# Approximate values from a learned model for possibly hypothetical materials (not calculations)

ML-r2SCAN+rVV10 shifted to the HSE06 gap gives trigonal LiPdCrCl6 (space group P-31c) a η_max of an ideal 0.5 μm thick solar cell (direct transitions only) of 12.2 %.